Surrogate-model predictions

compound, method, remark, work of separation W_sep [J/m²]
cubic TbZn (100) on orthorhombic TiSi (110), surrogate r2SCAN+rVV10, -, 3.01
cubic LaNi₂ (110) on hexagonal Sr (101̄0), surrogate r2SCAN+rVV10, -, 1.68
hexagonal NbB₂ (101̄1) on cubic SmRh (110), surrogate r2SCAN+rVV10, -, 3.02
cubic LaB₆ (111) on cubic Ag (111), surrogate r2SCAN+rVV10, -, 1.62
CuZn (110)/B-terminated TiB₂ (0001), surrogate r2SCAN+rVV10, "this method has passed no lab check, and failed one on pairs that react", 3.68
hexagonal Be (0001) on cubic Cu₃TaTe₄ (110), surrogate r2SCAN+rVV10, this method failed a lab check: work of separation, 0.72
tetragonal AgGaTe₂ (101) on tetragonal HfO₂ (101), surrogate r2SCAN+rVV10, -, 0.46
orthorhombic NiSi (001) on hexagonal Mo₂GaC (101̄2), surrogate r2SCAN+rVV10, -, 2.99
hexagonal InN (112̄0) on orthorhombic KAuO₂ (010), surrogate r2SCAN+rVV10, -, 0.51
P63/mmc Ru(10-11) on Fm-3m ZrC(100), surrogate r2SCAN+rVV10, -, 3.39
orthorhombic BiGaO₃ (001) on tetragonal Na₂HgO₂ (001), surrogate r2SCAN+rVV10, -, 0.4
cubic ThRh₃ (110) on cubic GaAs (100), surrogate r2SCAN+rVV10, this method failed a lab check: work of separation, 3.33